Surrogate-model predictions for materials that may not exist (not simulated directly):

When the orthorhombic C3CaTi2(203) surface (Pnma, no. 62) is calculated with ML-r²SCAN, the work function φ is 3.23 eV.